Estimates, from a fitted model

For each compound: ML-estimated lattice constant a [angstroms]; ML-estimated atomic volume [Å³/atom]; ML-estimated total thermal conductivity [W/(cm K)]; ML-estimated coefficient of linear thermal expansion [ppm/°C]; ML-estimated melting point [K]
LaS3 (No. 221) = 6.00 22 0.0307 12.7 1451
Ba0.12Eu2.88As2S8 (No. 167) = 10.7 24 0.0121 13.5 1162
Ca5Sb4 (I4/m) = 10.2 30 0.0124 17.1 1673
Zn2Dy3Sb3O14 (No. 166) = 8.4 12.1 0.0239 8.5 1867
La0.94Ru3P0.02B1.98 (No. 191) = 5.69 13.5 0.178 8.0 2208
Ne0.8H0.2 (No. 225) = 5.06 15.7 0.0449 41.7 44.9
Ba2CoFeS4 (No. 129) = 6.17 24 0.0117 13.8 1508
PrMnSb0.25As0.75O (No. 129) = 4.12 19.1 0.0371 12.6 1694
Gd3S4 (No. 220) = 8.5 21 0.0157 13.8 2172
Al3S (No. 204) = 5.85 17.9 0.261 14.5 1143
YbAu2.92Al8Si2.08 (No. 123) = 4.85 17.8 0.246 12.8 1242
BaCo0.89Ni0.11Se2 (No. 129) = 5.69 26 0.0083 15.2 1406
TbCu3(OH)6F3 (No. 164) = 7.3 9.7 0.0208 12.0 933
EuNd2Te4 (No. 220) = 10.7 33 0.0086 13.4 1695
Li6IrMoO8 (P63mc) = 5.97 8.9 0.0243 18.3 1216
Y2Sb5F21 (No. 92) = 8.4 15.9 0.0085 22.8 674
Tm0.1Gd0.9 (No. 194) = 5.37 33 0.062 11.9 1492
BaLaPO (No. 129) = 4.53 26 0.0157 12.4 1933
Yb2CuSi2 (No. 127) = 6.5 18.9 0.137 13.8 1508
InSVO3 (P4/nmm) = 7.1 17.2 0.0274 8.6 1168
LuFeGePd (No. 216) = 6.6 16.2 0.083 13.3 1524
Ru0.19Os0.81 (No. 194) = 2.81 13.9 0.95 5.1 2985
Si0.05P0.95 (No. 166) = 7.6 21 0.064 12.6 878
Rb0.8Cs0.2LuO2 (R-3m) = 3.50 16.7 0.0268 12.6 2088
Sm0.1Gd0.9N (No. 225) = 5.93 15.6 0.0441 9.0 2451
CaPr2Si2 (No. 127) = 7.7 26 0.0478 12.1 1692
Ru3CrO6 (No. 182) = 5.88 10.3 0.073 7.4 1719
Na2Si4As5 (R-3m) = 5.61 23 0.0391 16.4 1033
Ba0.96Sr0.04MnO3 (R-3m) = 5.64 13.1 0.0252 10.8 1837
Ti0.58Si0.42N (No. 225) = 4.52 9.5 0.289 9.1 2139
Sc2SiB2Rh5 (P4/mbm) = 9.1 12.9 0.217 9.4 2068
Cu3Mo2Cl9 (P63/mmc) = 5.26 22 0.0216 18.8 681